Rough figures, taken from calculations and perturbed at random.

For the work of adhesion Wad for rigid separation of crystalline Cu on amorphous ZrO2 with 2 O/nm² between them (remark: a learned potential made the glass), approximate r2SCAN yields 2.45 J m-2.
Evaluating the work of adhesion W_adh for rigid separation for 1L MoSi2N4 in contact with Os (0001) with approximate r²SCAN+rVV10 gives 1.17 J m-2.
Evaluating the work of adhesion Wad for rigid separation for crystalline Ir3Cu/amorphous HfO2 (remark: a learned potential made the glass) with approximate r2SCAN gives 1.59 J m-2.
For the work of adhesion Wad for rigid separation for crystalline VC/amorphous ZrO2, with 4.5 O/nm² at the interface (remark: a learned potential made the glass), the approximate r2SCAN value is about 3.9 J m-2.
Turning to largely disordered Ca on amorphous ZrO2 with 2 O/nm² between them (remark: a learned potential made the glass), the approximate r2SCAN work of adhesion Wad for rigid separation amounts to 4.3 J m-2.
Property: work of adhesion Wad for rigid separation; system: Ir3Sr/amorphous SiO2 (remark: a learned potential made the glass); approximate r2SCAN value: 1.3 J m-2.
In the approximate r2SCAN description of Y3Nb/amorphous ZrO2 (remark: a learned potential made the glass), the work of adhesion Wad for rigid separation is 4.90 J m-2.
Based on approximate r2SCAN, the work of adhesion Wad for rigid separation for largely disordered LuY/amorphous HfO2 (remark: a learned potential made the glass) is estimated at about 4.59 J m-2.
The short answer is that the approximate r²SCAN+rVV10 work of adhesion W_adh for rigid separation for 1L h-BN in contact with Pt3Sn (111) is about 0.11 J m-2.
The approximate r²SCAN+rVV10 data give the work of adhesion W_adh for rigid separation for 1L GeSe in contact with AuAl2 (111) (remark: the sheet didn't stay whole) as 1.71 J m-2.
System: monolayer MoSSe (Se side down) on Y(0001); functional: approximate r²SCAN+rVV10; work of adhesion W_adh for rigid separation: 1.16 J m-2.
Within approximate r²SCAN+rVV10, the work of adhesion W_adh for rigid separation for 1L GaSe in contact with Ag (111) comes to 0.69 J m-2.
The approximate r2SCAN value of the work of adhesion Wad for rigid separation for IrW/amorphous SiO2 (remark: a learned potential made the glass) is about 0.94 J m-2.
What does approximate r2SCAN give for the work of adhesion Wad for rigid separation of Au3Ba/amorphous Al2O3 (remark: a learned potential made the glass)? about 1.58 J m-2.
Result for 1L BiOBr in contact with Pd (111), approximate r²SCAN+rVV10 level, work of adhesion W_adh for rigid separation: 0.9 J m-2.
For the work of adhesion W_adh for rigid separation for monolayer Sb2Te3 on Co(0001), the approximate r²SCAN+rVV10 value is 1.2 J m-2.
Estimated work of adhesion Wad for rigid separation for largely disordered MgNb on amorphous HfO2 with 4.5 O/nm² between them (remark: a learned potential made the glass) (approximate r2SCAN): about 3.21 J m-2.
With the approximate r²SCAN+rVV10 functional, the work of adhesion W_adh for rigid separation for 1L α-In2Se3 (tetrahedral In down) in contact with Al (111) works out to 0.1 J m-2.
